ML estimates for materials that may not exist (not calculations)

When Ti3Re on amorphous Al2O3 with 4.5 O/nm² between them is calculated with ML-r²SCAN (remark: a learned potential made the glass; this method failed a lab check), the effective work function of the metal on the dielectric is 3.77 eV.
When As vacancy in CdSiAsP [I212121] is calculated with ML-r2SCAN+rVV10 with HSE06 band edges (remark: further charges may be stable), the transition level ε(0/−) measured from the VBM is 0.71 eV.
When Au$_{9}$In$_{5}$Mg$_{10}$ [P31m, #157] is calculated with ML-r²SCAN, the E$_{f}$ is -0.47 eV/atom.
We ran ML-r2SCAN+rVV10 on a film of MoO$_{2}$(10-1) [P2$_{1}$/c] on Sc$_{5}$Si$_{3}$(0001) [P6$_{3}$/mcm] (remark: this method failed a lab check) and found that its W$_{sep}$ is 3.22 J m-2.
When a β-Al$_{1.25}$In$_{0.25}$Ga$_{0.5}$O$_{3}$/β-Al$_{x}$In$_{1-x}$GaO$_{3}$ (x = 0.75) heterostructure grown on β-AlGaO$_{3}$(010) is calculated with an ML model of a dielectric-dependent hybrid with spin–orbit coupling (remark: this method failed a lab check), the valence band discontinuity ΔE$_{v}$ (positive if higher in β-Al$_{1.25}$In$_{0.25}$Ga$_{0.5}$O$_{3}$) is -0.18 eV.
When Mg15AlGa6Au8 [P2/c] is calculated with ML-r²SCAN, the E$_{f}$ is -0.39 eV/atom.
When UPt6Ga [P4/mmm] is calculated with ML-r²SCAN (remark: without LO-TO splitting), the highest optical phonon frequency at Γ is 189 1/cm.
When GaHf$_{2}$Si [P2$_{1}$/m, #11] is calculated with ML-r²SCAN, the predicted VBM–CBM gap is 0.00 eV.
We ran ML-r²SCAN on Cd$_{3}$Hf$_{5}$Ca$_{2}$O$_{15}$ [P2$_{1}$/m, #11] and found that its ε$_{∞}$ (r2SCAN) is 4.27.
When CrY$_{3}$Zn$_{8}$O$_{8}$N$_{4}$ [P1, #1] is calculated with ML-r²SCAN, the E$_{f}$ is -1.68 eV/atom.
We ran ML-r²SCAN on the (01-13) surface of KCoS2 [P-3m1] and found that its ionization energy is 3.42 eV.
When In$_{3}$Pd$_{2}$Pr$_{3}$ [Cmcm, #63] is calculated with ML-r²SCAN, the bulk modulus K is 70 GPa.
When a (10-11) slab of Cu$_{2}$YS$_{2}$ [P-3m1, #164] is calculated with ML-RPBE, the E$_{ad}$ of Cl using RPBE is -1.15 eV.
When TaNi$_{2}$Ga on a F-terminated diamond(111) substrate is calculated with ML-r2SCAN with HSE06 band edges (remark: this method failed a lab check), the Φ$_{Bn}$ is 0.60 eV.
When CuAg$_{8}$ [I4/mmm, #139] is calculated with ML-r²SCAN, the predicted VBM–CBM gap is 0.00 eV.
When amorphous manganese-nitrogen (87 at.% Mn and 13 at.% N) is calculated with ML-r²SCAN (remark: a learned potential made the glass), the ΔE$_{f}$ is 0.04 eV/atom.
When SnSc$_{5}$Ge$_{2}$Sb [Pm, #6] is calculated with ML-r²SCAN, the modulus of rigidity is 47.5 GPa.
When MoMgF$_{6}$ [I-4m2, #119] is calculated with ML-r2SCAN+U (remark: without LO-TO splitting), the highest optical phonon frequency at Γ is 651 1/cm.
We ran ML-r2SCAN+rVV10 on P6/mmm ZrB2(11-20) on Fd-3m Si(110), fit 2 (remark: this method failed a lab check) and found that its W$_{sep}$ is 3.19 J m-2.
When a Ca$_{3}$SiO(001) [Pnma]/AlN(11-20) [P6$_{3}$mc] stack is calculated with ML-r2SCAN+rVV10 with HSE06 band edges, the valence band discontinuity ΔE$_{v}$ (positive if higher in Ca$_{3}$SiO) is 4.15 eV.
When a Ba$_{4}$Ta$_{2}$O$_{9}$(0001) [P6$_{3}$/m]/MgRh$_{2}$O$_{4}$(110) [Fd-3m] stack is calculated with ML-r2SCAN+rVV10 with HSE06 band edges, the valence band discontinuity ΔE$_{v}$ (positive if higher in Ba$_{4}$Ta$_{2}$O$_{9}$) is -1.23 eV.
We ran ML-r2SCAN+rVV10 with HSE06 band edges on Cu$_{3}$Au(111) bonded to bixbyite-type Sc$_{2}$O$_{3}$(110) and found that its Φ$_{Bn}$ is 2.53 eV.
We ran ML-r2SCAN+rVV10 on a (010) slab of GaScC [Cmcm, #63] and found that its surface energy σ is 1.40 J m-2.
We ran ML-r²SCAN on ZnPd$_{2}$Si [Cmcm, #63] and found that its E$_{f}$ is -0.52 eV/atom.
When In$_{2}$SiCl$_{6}$ [Fm-3m, #225] is calculated with ML-r2SCAN+rVV10, the effective mass of electrons is 0.50 m₀.
When Cu(111) bonded to berlinite-type GaPO$_{4}$(01−12) is calculated with ML-r2SCAN+rVV10 with HSE06 band edges, the Φ$_{Bn}$ is 2.51 eV.
When the (20-1) surface of Mg5Ga2 [C2/c] is calculated with ML-r²SCAN, the work function φ is 3.73 eV.
We ran ML-r²SCAN on Chevrel-phase Mo$_{6}$NdSe$_{8}$ and found that its modulus of rigidity is 37.8 GPa.
When Sb$_{2}$As$_{2}$W$_{5}$ [R3m, #160] is calculated with ML-r²SCAN, the modulus of rigidity is 68 GPa.
We ran an ML model of a dielectric-dependent hybrid with spin–orbit coupling on a Ba$_{x}$Pb$_{1-x}$HfO$_{3}$ (x = 0.5)/PbSnO$_{3}$ heterostructure grown on KTaO$_{3}$(001) (remark: this method failed a lab check) and found that its valence band discontinuity ΔE$_{v}$ (positive if higher in Ba$_{0.5}$Pb$_{0.5}$HfO$_{3}$) is 0.10 eV.
When SrAc2ScO6 [P21/c] is calculated with ML-PBEsol+U (remark: without LO-TO splitting), the highest optical phonon frequency at Γ is 563 1/cm.
We ran ML-r²SCAN on amorphous iron-silicon-boron (72 at.% Fe, 11 at.% Si and 17 at.% B) (remark: a learned potential made the glass) and found that its ΔE$_{f}$ is -0.04 eV/atom.